Surrogate-model predictions

ML-estimated HSE06 predicts that a complex of a V_O vacancy and an extra, interstitial Ni atom in monoclinic HfO2 (remark: shallow levels aren't counted) has an energy of the +4/+3 transition above the valence band top of 1.65 eV.